Estimates, from a fitted model

For each compound: ML-estimated coefficient of thermal conductivity [W/mK]; ML-estimated volume per atom [Å³]; ML-estimated incompressibility [GPa]
Ho0.7Tm0.3Sb | 12.6 29 64
Zn2O | 8.3 14.0 79
Cs4PbBr5.75Cl0.25 | 0.287 43 10.7
ScBN2 | 20.2 10.1 159
Na2CsI3 | 0.67 41 13.2
GaAs0.25P0.75 | 25.2 21 82
Ca0.7Sr0.3F2 | 4.05 14.3 76
Sr0.9Ca0.1O | 4.49 16.7 95